Rough figures, taken from calculations and perturbed at random.

With approximate r2SCAN, the segregation energy (from the interior of Si) for As_Ge or As_Si at the Si0.75Ge0.25/Si(110) interface (0.6×10¹⁴ cm⁻²) (remark: the alloy is an ordered stand-in) is -0.06 eV.
The approximate HSE06 number for the migration barrier (along [0 0 1]) of P migration by the interstitial mechanism in SnO2 (P42/mnm, rutile, charge +5) (remark: r2SCAN's barrier changed by +0.60 eV from the smaller supercell to the larger, so it may not be converged in the cell's size) is 1.2 eV.
For a system consisting of the AlN/GaN(0001) interface, the approximate r2SCAN conduction band offset (AlN less GaN) is about 1.4 eV.
Approximate r2SCAN predicts the activation energy of diffusion for Mg migration by the vacancy mechanism in Rh (Fm-3m, fcc, on Rh's site, paired with a vacancy of Rh) to be 3.85 eV.
The entry for the gallium–sulfur complex (Ga(Zn)–S(O)) in wurtzite zinc oxide (P63mc) records the approximate r2SCAN lowest energy found relative to the nearest pair (charge +1, 3.79 Å apart) as -0.26 eV.
Turning to the hafnium–hafnium complex (Hf(Si)–Hf(Si)) in beta-silicon nitride (P63/m), the approximate r2SCAN binding energy (positive if they attract) (Hf_Si(-1) + Hf_Si(-1) → Hf_Si–Hf_Si(-2)) amounts to 0.43 eV.
The approximate HSE06 result for the metastable transition level below conduction band (+1/0) of the carbon–vacancy complex (C(N)–V(Ga)) in wurtzite gallium nitride (P63mc) (remark: C_N–v_Ga(0) can rearrange into a lower defect; C_N–v_Ga can rearrange into a lower defect) is about 1.66 eV.
With approximate HSE06, the binding energy (positive if they attract) (between neutral defects) for the sulfur–vacancy complex (S(N)–V(N)) in 2H-aluminum nitride is 1.71 eV.
Turning to the Pb3Al/amorphous HfO2 interface (remark: a learned potential made the glass), the approximate r2SCAN unrelaxed work of separation amounts to 1.13 J/m².
In this work, the migration barrier (along [0 0 1]) for migration of the manganese interstitial in rutile tin dioxide (q=+3, unpaired electrons: 4) at the approximate r2SCAN level is 0.7 eV.
The table lists the approximate r2SCAN transition level above valence band (0/-1) for the tellurium–vacancy complex (Te(As)–V(Al)) in zinc-blende aluminum arsenide as about 0.8 eV.
Property: lowest energy found relative to the nearest pair (charge -2, 3.21 Å apart); system: B on Si's site next to C on N's site in Si2N2O (Cmc21) (remark: B_Si–C_N can rearrange into a lower defect); approximate r2SCAN value: -0.3 eV.
In the case of the boron–tin complex (B(Si)–Sn(Ge)) in zinc-blende Si0.5Ge0.5 (long-range-ordered alloy) (remark: B_Si–Sn_Ge(-1) can rearrange into a lower defect), the lowest energy found relative to the nearest pair (charge -1, 4.6 Å apart) from approximate r2SCAN is 0.10 eV.
The predicted binding energy (positive if they attract) (between neutral defects) for the indium–indium complex (In(Ge)–In(Ge)) in alpha-germanium, using approximate HSE06, is 0.46 eV.
According to approximate HSE06, the segregation energy (from the interior of Ge) for interstitial fluorine at the interface of germanium grown on (111)-oriented silicon (1.95×10¹⁴ cm⁻²) (remark: another sort of site lies lower) equals about -0.07 eV.
If you need the binding energy (positive if they attract) (between neutral defects) for Be on Ga's site next to a vacancy of As in zinc-blende GaAs (F-43m) (remark: v_As can rearrange into a lower defect), approximate HSE06 gives about 1.7 eV.
Applied to migration of the tin interstitial in orthorhombic yttrium fluoride (q=0), approximate r2SCAN gives the migration barrier (along [0 1 0]) as 0.69 eV.
With exchange and correlation described by approximate PBE0, the transition level above valence band (+3/+1) for the tungsten–oxygen complex (W(In)–O(i)) in IGZO (InGaZnO4) (P2/m, long-range-ordered alloy) is 1.43 eV.
